A fitted model's guesses for possibly hypothetical materials (not simulated directly).

[ML-r2SCAN] ferroelectric cesium dihydrogen arsenate: ε_∞ = 2.44
[ML-r2SCAN] CdS2Zn (I-42d, No. 122): electronic part of the relative permittivity at the r²SCAN level = 5.49
[ML-r2SCAN] In4O9Ra3 (R-3m, No. 166): electronic part of the relative permittivity at the r²SCAN level = 4.44
[ML-r2SCAN] Ag2MgSiTe4 (I-42m, No. 121): electronic part of the relative permittivity at the r²SCAN level = 8.1
[ML-r2SCAN] ClK3OS3W (C2, No. 5): ε_∞ = 3.20
[ML-HSE06] Mg2Sn2As3P (C2): ε_∞ = 8.9
[ML-r2SCAN] BaB4O7 (barium tetraborate) (Pmn21, No. 31): electronic part of the relative permittivity at the r²SCAN level = 3.11
[ML-r2SCAN] C12H11IO (P-1): ε_∞ = 3.14
[ML-r2SCAN+U and HSE06] MnMo6SO13 (Fmm2): ε_∞ = 6.30
[ML-HSE06] Cs2RbYF6 (Fm-3m): ε_∞ = 2.06
[ML-HSE06] Br4NaSc (Pbcn, No. 60): ε_∞ = 3.27
[ML-HSE06] AsMgPSi (I212121, No. 24): ε_∞ = 7.97
[ML-HSE06] Ba2Cr2MoO15Sr4 (P-1, No. 2): ε_∞ = 3.45
[ML-HSE06] Gd5Tm3S12 (I212121): ε_∞ = 5.55
[ML-HSE06] F4NiSr (I4/mcm, No. 140): ε_∞ = 2.20
[ML-HSE06] PrGaOSe2 (Pca21): ε_∞ = 6.08